{"compound": "Sn(100) on Y2O3(110) (bixbyite structure)", "method": "ML-r²SCAN+rVV10", "remark": "this method failed a lab check", "work of interfacial separation per unit area [J m⁻²]": 0.84}
{"compound": "Pt3Sn(111) on VB(101) (CrB structure)", "method": "ML-r²SCAN+rVV10", "remark": "this method failed a lab check", "work of interfacial separation per unit area [J m⁻²]": 3.70}
{"compound": "Ag(111) deposited on NbSi2(0001)", "method": "ML-r²SCAN+rVV10", "remark": "this method failed a lab check", "work of interfacial separation per unit area [J m⁻²]": 2.28}
{"compound": "Ir(001) deposited on HfC(110)", "method": "ML-r²SCAN+rVV10", "remark": "this method failed a lab check", "work of interfacial separation per unit area [J m⁻²]": 5.45}
{"compound": "TiAl(101) deposited on B-terminated ScB2(11−21)", "method": "ML-r²SCAN+rVV10", "remark": "this method failed a lab check", "work of interfacial separation per unit area [J m⁻²]": 4.32}
{"compound": "Mo(110) deposited on IrO2(110)", "method": "ML-r²SCAN+rVV10", "remark": "this method failed a lab check", "work of interfacial separation per unit area [J m⁻²]": 4.10}
{"compound": "Cu(111) on TiAl-ended Ti3AlC(001) (antiperovskite structure)", "method": "ML-r²SCAN+rVV10", "remark": "this method failed a lab check", "work of interfacial separation per unit area [J m⁻²]": 3.13}
{"compound": "Cu3Au(111) deposited on Nb2O5(100)", "method": "ML-r²SCAN+rVV10", "remark": "this method failed a lab check", "work of interfacial separation per unit area [J m⁻²]": 0.79}
{"compound": "Ni(111) on AlF3(10−10) (rhombohedral trifluoride structure)", "method": "ML-r²SCAN+rVV10", "remark": "this method failed a lab check", "work of interfacial separation per unit area [J m⁻²]": 0.26}
{"compound": "TiN(001) on MoSi2(001) (molybdenum disilicide structure)", "method": "ML-r²SCAN+rVV10", "remark": "this method failed a lab check", "work of interfacial separation per unit area [J m⁻²]": 1.86}
{"compound": "Co(0001) deposited on KTaO3(110)", "method": "ML-r²SCAN+rVV10", "remark": "this method failed a lab check", "work of interfacial separation per unit area [J m⁻²]": 1.15}
{"compound": "Os(0001) deposited on Mo-terminated Mo3Si(001)", "method": "ML-r²SCAN+rVV10", "remark": "this method failed a lab check", "work of interfacial separation per unit area [J m⁻²]": 4.64}
{"compound": "K(110) deposited on YB2(10−11)", "method": "ML-r²SCAN+rVV10", "remark": "this method failed a lab check", "work of interfacial separation per unit area [J m⁻²]": 0.73}
{"compound": "CuZn(110) deposited on Nb2C(01−11)", "method": "ML-r²SCAN+rVV10", "remark": "this method failed a lab check", "work of interfacial separation per unit area [J m⁻²]": 3.02}
{"compound": "Rh(001) on AlPO4(10−12) (berlinite structure)", "method": "ML-r²SCAN+rVV10", "remark": "this method failed a lab check", "work of interfacial separation per unit area [J m⁻²]": 0.89}
{"compound": "K(110) on ZrO2(111) (baddeleyite structure)", "method": "ML-r²SCAN+rVV10", "remark": "this method failed a lab check", "work of interfacial separation per unit area [J m⁻²]": 0.44}
{"compound": "Cu(111) deposited on YF3(111)", "method": "ML-r²SCAN+rVV10", "remark": "this method failed a lab check", "work of interfacial separation per unit area [J m⁻²]": 0.54}
{"compound": "Bi(0001) deposited on VC(110)", "method": "ML-r²SCAN+rVV10", "remark": "this method failed a lab check", "work of interfacial separation per unit area [J m⁻²]": 1.52}
{"compound": "Ru(0001) on Mo2C(111) (ζ-Fe2N structure)", "method": "ML-r²SCAN+rVV10", "remark": "this method failed a lab check", "work of interfacial separation per unit area [J m⁻²]": 4.23}
{"compound": "Au(111) deposited on YOF(0001)", "method": "ML-r²SCAN+rVV10", "remark": "this method failed a lab check", "work of interfacial separation per unit area [J m⁻²]": 0.44}
{"compound": "La(001) deposited on ε-TaN-structured TaN(10−11)", "method": "ML-r²SCAN+rVV10", "remark": "this method failed a lab check", "work of interfacial separation per unit area [J m⁻²]": 2.87}
{"compound": "NiAl(110) deposited on anatase-structured TiO2(101)", "method": "ML-r²SCAN+rVV10", "remark": "this method failed a lab check", "work of interfacial separation per unit area [J m⁻²]": 0.85}
{"compound": "Mo(110) on La2SiO5(100) (X1 oxyorthosilicate structure)", "method": "ML-r²SCAN+rVV10", "remark": "this method failed a lab check", "work of interfacial separation per unit area [J m⁻²]": 1.32}
{"compound": "Al(001) deposited on Mo-terminated Mo3Si(110)", "method": "ML-r²SCAN+rVV10", "remark": "this method failed a lab check", "work of interfacial separation per unit area [J m⁻²]": 4.00}
{"compound": "Ba(110) deposited on Ti-terminated Ti2GaC(0001)", "method": "ML-r²SCAN+rVV10", "remark": "this method failed a lab check", "work of interfacial separation per unit area [J m⁻²]": 1.89}
{"compound": "Li(110) deposited on AlF3(01−12)", "method": "ML-r²SCAN+rVV10", "remark": "this method failed a lab check", "work of interfacial separation per unit area [J m⁻²]": 1.02}
{"compound": "Ag(111) deposited on LiTaO3(10−10)", "method": "ML-r²SCAN+rVV10", "remark": "this method failed a lab check", "work of interfacial separation per unit area [J m⁻²]": 0.62}
{"compound": "Na(110) deposited on Y2SiO5(001)", "method": "ML-r²SCAN+rVV10", "remark": "this method failed a lab check", "work of interfacial separation per unit area [J m⁻²]": 0.71}
{"compound": "Pt(111) deposited on ZrN(001)", "method": "ML-r²SCAN+rVV10", "remark": "this method failed a lab check", "work of interfacial separation per unit area [J m⁻²]": 3.94}
{"compound": "AgMg(110) deposited on N-terminated tungsten carbide-structured TaN(0001)", "method": "ML-r²SCAN+rVV10", "remark": "this method failed a lab check", "work of interfacial separation per unit area [J m⁻²]": 3.12}
{"compound": "CoAl(110) deposited on YAlO3(001)", "method": "ML-r²SCAN+rVV10", "remark": "this method failed a lab check", "work of interfacial separation per unit area [J m⁻²]": 1.63}
{"compound": "Pt(111) deposited on LaB6(111)", "method": "ML-r²SCAN+rVV10", "remark": "this method failed a lab check", "work of interfacial separation per unit area [J m⁻²]": 3.13}